Approximate values from a learned model for possibly hypothetical materials:

We ran ML-RPBE on the (103) surface of BaCo2Ge2 in I4/mmm and found that its adsorption energy of N by RPBE is 0.3 eV.

We ran an ML model of the study of adsorption in HSE06 (starting from r2SCAN+rVV10's structures) on ordered Ba0.5Sr0.5HfZrO5(10-11) in R3m and found that its adsorption energy of S by HSE06 is 0.1 eV.

When Dy5Ru2Te2(100) in Cmce is calculated with ML-DFT (r2SCAN), the adsorption energy of H by r2SCAN is -0.7 eV.

When Zn3(AsO3)2(011) in Pnnm is calculated with ML-RPBE, the adsorption energy of H by RPBE is 1.0 eV.

When HfW2O8(001) in Pma2 is calculated with an ML model of the study of adsorption in HSE06 (starting from r2SCAN's structures), the adsorption energy of F by HSE06 is 2.0 eV.

When MgTi4VC4N2(01-14) in P-3m1 is calculated with an ML model of the study of adsorption in HSE06 (starting from r2SCAN's structures), the adsorption energy of Cl by HSE06 is -0.9 eV.

We ran ML-RPBE on Ca2Y3Co3Pd3(10-11) in P6_3/mmc and found that its adsorption energy of CO by RPBE is -1.7 eV.

We ran an ML model of the study of adsorption in HSE06 (starting from r2SCAN's structures) on the (101) surface of Mg14TlSb in P4/mmm and found that its adsorption energy of CO by HSE06 is -0.6 eV.

When Ti6BeGe2(20-21) in P-62m is calculated with an ML model of the study of adsorption in HSE06 (starting from r2SCAN's structures), the adsorption energy of S by HSE06 is -3.9 eV.

We ran ML-DFT (r2SCAN) on the (112) surface of ZrNi2P2 in I4/mmm and found that its adsorption energy of H by r2SCAN is -0.3 eV.

When VFe4Ir(401) in C2/m is calculated with ML-RPBE, the adsorption energy of C by RPBE is 1.4 eV.

When the (110) surface of TiMo in Fd-3m is calculated with ML-RPBE, the adsorption energy of CO by RPBE is -2.3 eV.

We ran ML-BEEF-vdW, on RPBE's structures on V2GaN MAX phase(0001) and found that its adsorption energy of H by BEEF-vdW is -0.9 eV.

When WP3O9(31-1) in Cc is calculated with ML-BEEF-vdW, on RPBE's structures, the adsorption energy of H by BEEF-vdW is -0.7 eV.

When SrGeAs(203) in Pnma is calculated with an ML model of the study of adsorption in HSE06 (starting from r2SCAN's structures), the adsorption energy of H by HSE06 is -0.2 eV.

When RhMn7Si8(-111) in P-1 is calculated with ML-DFT (r2SCAN), the adsorption energy of N by r2SCAN is -0.6 eV.

When Y3O(11-21) in P6_322 is calculated with ML-RPBE, the adsorption energy of N by RPBE is -3.2 eV.

When Ti3B2(201) in P4/mbm is calculated with an ML model of the study of adsorption in HSE06+D4 (starting from r2SCAN's structures), the adsorption energy of F by HSE06+D4 is -2.8 eV.

We ran ML-RPBE on Li4Si2Se4SO(101) in Imm2 and found that its adsorption energy of C by RPBE is 4.4 eV.

When the (013) surface of GaAlTe2 in Pnma is calculated with ML-BEEF-vdW, on RPBE's structures, the adsorption energy of O by BEEF-vdW is -0.4 eV.

When the (110) surface of Sc2PdGe in Fm-3m is calculated with an ML model of the study of adsorption in HSE06+D4 (starting from r2SCAN's structures), the adsorption energy of H by HSE06+D4 is -1.0 eV.

When Mg5Sc4AgAu5(011) in C222_1 is calculated with ML-RPBE, the adsorption energy of O by RPBE is -2.4 eV.

When WAg2Cu(112) in I4/mmm is calculated with an ML model of the study of adsorption in HSE06+D4 (starting from r2SCAN's structures), the adsorption energy of H by HSE06+D4 is -0.8 eV.

We ran ML-RPBE on W2CoAs3(301) in Pnma and found that its adsorption energy of Cl by RPBE is -1.2 eV.